Estimates, from a fitted model

For each compound: ML-estimated point of fusion [kelvin]; ML-estimated Debye temperature θ_D [K]; ML-estimated bulk modulus [GPa]
intermetallic EuPd = 1300 173 57
europium bismuth oxide (EuBi₄O₇) = 1300 232 60
ZnGeBP₃ = 1400 507 98
Sr(ClO3)2 = 630 269 28.5
Ag5Br2 = 860 160 53
CrAuSb₂Se₆ = 930 179 35.9
Lu₂Li₂SbF₁₃ = 950 311 46.6
lithium manganese oxide (Li₂Mn₃O₇) = 1500 550 113
potassium lanthanum chloride (K₃LaCl₆) = 940 195 17.4
ClZr2 = 1700 291 76
B₄Li₁₇ = 700 424 21.2
Cr₃As₂O₁₂ = 970 402 40.5
intermetallic LuMo = 1800 215 107
FRh = 1200 279 115
TiGa = 1700 452 116
rubidium aluminum selenide (RbAlSe₂) = 1100 162 19.1
SrBaF4 = 1500 314 60
intermetallic FePb = 1200 206 58
cobalt silicide (Co₆Si) = 1500 464 196
manganese arsenide (Mn₅As₃) = 1300 283 69
intermetallic Ti₀.₇₇Mn₂.₂₃ = 1600 440 122
AlH9C3 = 300 328 8.4
intermetallic CsFe₂ = 820 144 22.7
lithium potassium antimonide (Li₂KSb) = 1100 271 21.3
Ga₂Se₃Sn = 1000 210 34.6
Tl₂GeAs₂Se₆ (#147) = 640 149 23.1
CeCl₆Cs₂.₈₈Rb₀.₁₂ = 1000 145 15.6
intermetallic VAu₁₂ (#139) = 1200 153 154
Br₃N = 250 121 8.0
Sb₃Pd = 870 210 83
intermetallic Tb₂Dy = 1500 172 40.1
BaK₂Si₅O₁₂ = 1400 443 54